Values estimated by a neural network for real and hypothetical materials (not first-principles results):

Task: estimate the ML model of a learned potential result for amorphous Sb83Mg17 oxide.
Answer: specific mass 4.30 g/cm3

Q: What does an ML model of a learned potential give for amorphous Sb73Al15Ti12 oxynitride with 12% N?
A: The specific mass is 4.73 g/cm3.

Task: estimate the ML model of a learned potential result for melt-quenched amorphous 71.8SiO$_2$-28.2Al$_2$O$_3$ (mol%).
Answer: specific mass 2.42 g/cm3

Q: What does an ML model of a learned potential give for melt-quenched amorphous As$_{21}$S$_{65}$Te$_{14}$?
A: The specific mass is 3.21 g/cm3.

Task: estimate the ML model of a learned potential result for melt-quenched amorphous As$_{58}$Ge$_8$Se$_{28}$S$_6$.
Answer: specific mass 4.25 g/cm3

Q: What does an ML model of a learned potential give for melt-quenched amorphous Sb$_{45}$As$_{12}$Ga$_{14}$Se$_{19}$Si$_{10}$?
A: The specific mass is 5.24 g/cm3.

Q: What does an ML model of a learned potential give for melt-quenched amorphous Ge$_{10}$Sb$_{13}$Se$_{77}$?
A: The specific mass is 4.47 g/cm3.

Task: estimate the ML model of a learned potential result for melt-quenched amorphous 54.8TiO$_2$-37.6SiO$_2$-7.5Y$_2$O$_3$ (mol%).
Answer: specific mass 3.63 g/cm3

Q: What does an ML model of a learned potential give for amorphous Si67Y28Ta5 oxide?
A: The specific mass is 3.32 g/cm3.

Q: What does an ML model of a learned potential give for amorphous Ge40Si60?
A: The specific mass is 4.21 g/cm3.

Q: What does an ML model of a learned potential give for amorphous As24Si20Ga19Te25Se12?
A: The specific mass is 4.52 g/cm3.

Task: estimate the ML model of a learned potential result for melt-quenched amorphous 56TiO$_2$-44SiO$_2$ (mol%).
Answer: specific mass 3.10 g/cm3